Neural-network predictions for possibly hypothetical materials

When CoNi₆Ag₅ (Immm) is calculated with ML-r²SCAN, the predicted electronic band gap E_g with SOC included is 0.0 eV.

When Cu2CdSnS4 (I-4) is calculated with ML-r²SCAN, the normal-incidence reflectance below the band gap is 0.26.

When HoMoFe (Imma) is calculated with ML-r²SCAN, the v_t is 2.2 km s⁻¹.

We ran ML-r²SCAN on BaYMg₂Au₄ (R-3m) and found that its stiffness coefficient c33 is 64 GPa.